Machine-learning estimates, not calculations

crystal	theory	remark	result
cubic LaH₂(111) covered by cubic Co₂MnGa(110)	ML-predicted r2SCAN+rVV10	-	work of interfacial separation 2.19 J/m^2
hexagonal Nb₂AlC(0001) covered by cubic TiN(100)	ML-predicted r2SCAN+rVV10	-	work of interfacial separation 3 J/m^2
cubic ZrRh₃(110) covered by L12-ordered CuAu₃(110)	ML-predicted r2SCAN+rVV10	-	work of interfacial separation 4.2 J/m^2
rhombohedral ZnPdF₆(0001) covered by hexagonal Tc(0001)	ML-predicted r2SCAN+rVV10	this method failed a lab check: work of separation	work of interfacial separation 3.73 J/m^2
R-3m GaGeTe(0001) on I222 Ag2BaSnS4(010)	ML-predicted r2SCAN+rVV10	-	work of interfacial separation 0.27 J/m^2
monoclinic Ta₂O₅(100) covered by hexagonal Sr(0001)	ML-predicted r2SCAN+rVV10	this method failed a lab check: work of separation	work of interfacial separation 1.46 J/m^2
cubic YPd₃(100) covered by cubic PdCu₃(100)	ML-predicted r2SCAN+rVV10	-	work of interfacial separation 3.55 J/m^2
W(110) on LaInO3(001) (orthorhombic perovskite structure)	ML-predicted r2SCAN+rVV10	this method failed a lab check: a work of adhesion's change between two substrates	work of separation (WoS) 2.75 J/m^2
cubic GeTe(110) covered by cubic TiN(100)	ML-predicted r2SCAN+rVV10	this method failed a lab check: work of separation	work of interfacial separation 0.87 J/m^2
tetragonal Pb₂ZrTiO₆(100) [perovskite (110)] covered by tetragonal CuAlS₂(101)	ML-predicted r2SCAN+rVV10	-	work of interfacial separation 1.12 J/m^2
Im-3m W(110) on P63/mmc Tm(10-10)	ML-predicted r2SCAN+rVV10	-	work of interfacial separation 3.51 J/m^2
tetragonal YB₄(110) covered by monoclinic Cu₆Sn₅(110)	ML-predicted r2SCAN+rVV10	-	work of interfacial separation 2.59 J/m^2
rhombohedral Bi₄Se₃(0001) covered by cubic Yb(111)	ML-predicted r2SCAN+rVV10	-	work of interfacial separation 1.36 J/m^2
Fm-3m Ag(100) on Pm-3m VIr3(100)	ML-predicted r2SCAN+rVV10	-	work of interfacial separation 3.65 J/m^2
orthorhombic Cu₂GeTe₃(010) covered by D03 LaMg₃(110)	ML-predicted r2SCAN+rVV10	-	work of interfacial separation 1.55 J/m^2
cubic Mg₃NF₃(100) covered by tetragonal WSi₂(101)	ML-predicted r2SCAN+rVV10	this method failed a lab check: work of separation	work of interfacial separation 1.3 J/m^2
Pt(001) on top of Ta₂B(101)	ML-predicted r2SCAN+rVV10	this method has passed no lab check, and failed one on pairs that react	work of separation (WoS) 5.97 J/m^2
P63/mmc Pt2B(0001) on P63/mmc Ru(10-10)	ML-predicted r2SCAN+rVV10	-	work of interfacial separation 4.37 J/m^2
I4/mmm Y2BiO2(001) on P6/mmm NdGa2(10-12)	ML-predicted r2SCAN+rVV10	-	work of interfacial separation 2.1 J/m^2
orthorhombic GeF₂(011) covered by orthorhombic PdSi(101)	ML-predicted r2SCAN+rVV10	this method failed a lab check: work of separation	work of interfacial separation 0.55 J/m^2
tetragonal MgSiAs₂(110) covered by cubic GaAs(110)	ML-predicted r2SCAN+rVV10	-	work of interfacial separation 0.91 J/m^2
tetragonal NbAs(101) covered by FeB-type ZrGe(001)	ML-predicted r2SCAN+rVV10	-	work of interfacial separation 2.21 J/m^2
TiSi₂(001) (Cmcm) covered by hexagonal Be(0001)	ML-predicted r2SCAN+rVV10	-	work of interfacial separation 2.43 J/m^2
rhombohedral LaAlO₃(0001) covered by hexagonal Zn(0001)	ML-predicted r2SCAN+rVV10	this method failed a lab check: work of separation	work of interfacial separation 0.71 J/m^2